{"formula": "CaHfF6", "sg": "Fm-3m, #225", "xc": "ML-r²SCAN shifted to the HSE06 gap", "refractive index at 589 nm": 1.38}
{"formula": "Ge14H18BrF2NO3", "sg": "P21, #4", "xc": "ML-r²SCAN+rVV10 shifted to the HSE06 gap", "refractive index at 589 nm": 2.22}
{"formula": "GdFeO3-type NaPaO3", "xc": "ML-r²SCAN shifted to the HSE06 gap", "refractive index at 589 nm": 1.98}
{"formula": "Cs4Ce3YS8", "sg": "R-3m", "xc": "ML-r²SCAN+rVV10 shifted to the HSE06 gap", "refractive index at 589 nm": 2.08}
{"formula": "Rb2LiYSb2", "sg": "Ibam, #72", "xc": "ML-r²SCAN+rVV10 shifted to the HSE06 gap", "refractive index at 589 nm": 3.14}
{"formula": "Ba3PbBr4F4", "sg": "P4mm, #99", "xc": "ML-r²SCAN shifted to the HSE06 gap", "refractive index at 589 nm": 1.91}
{"formula": "BaTeS3", "sg": "Pnma", "xc": "ML-r²SCAN+rVV10 shifted to the HSE06 gap", "refractive index at 589 nm": 2.73}
{"formula": "AsSeI", "sg": "Pnma, #62", "xc": "ML-r²SCAN+rVV10 shifted to the HSE06 gap", "refractive index at 589 nm": 4.62}